{"formula": "ordered Ga0.25Al1.75O3", "sg": "R-3", "case": "Mg incorporated on the Al sublattice (Mg_Al)", "xc": "ML-r2SCAN with HSE06 band edges", "remark": "further charges may be stable", "(0/-) level relative to the valence band maximum [eV]": 1.45}
{"formula": "TlLaS2", "sg": "R-3m", "xc": "ML-r²SCAN", "static ε_r": 23.3}
{"formula": "LuRhAl", "sg": "Pnma", "case": "(201)-oriented surface", "xc": "ML-r²SCAN", "vacuum work function [eV]": 3.69}
{"formula": "Cu3OBr11", "sg": "P63cm", "xc": "ML-r2SCAN+U+rVV10", "ΔH_f [eV per atom]": -0.22}
{"formula": "In0.5Al0.5As/AlAs0.5P0.5 on GaAs(001)", "xc": "ML-HSE06+SOC", "remark": "this method failed a lab check", "ΔE_v (In0.5Al0.5As relative to AlAs0.5P0.5) [eV]": 0.62}
{"formula": "Tc in Cu at 850 K", "xc": "ML-r²SCAN", "grain-boundary segregation free energy ΔG_seg [eV]": -0.29}
{"formula": "HfIrGa5", "sg": "P4/mmm", "xc": "ML-r²SCAN", "ρ(300 K) [μΩ cm]": 21.4}
{"formula": "Pt3CuZn2", "sg": "P4/mmm", "case": "(111)-oriented surface", "xc": "ML-r²SCAN", "surface formation energy [J m-2]": 1.74}